Surrogate-model predictions

ML-predicted r²SCAN+rVV10 run on Ho (10-11) covered by LaZn (110) finished: work of interfacial separation = 2.07 J/m2
ML-predicted r²SCAN+rVV10 run on AlN (10-10) covered by Fe (100) (remark: this method failed a lab check: work of separation) finished: work of interfacial separation = 2.08 J/m2